A fitted model's guesses for materials that may not exist:

a Pnma calcium zirconate (001)/Cmcm magnesium dititanate (001) junction, fit 2 was studied in ML-r2SCAN+rVV10 with HSE06 band edges, where its valence band offset (CaZrO₃ relative to MgTi₂O₅) equals 0.06 eV. a P4̄m2 InGaP₂(100) [zincblende (110)]/F4̄3m aluminum arsenide (110) junction was studied in ML-r2SCAN+rVV10 with HSE06 band edges, where its valence band offset (InGaP₂ relative to AlAs) equals 0.22 eV.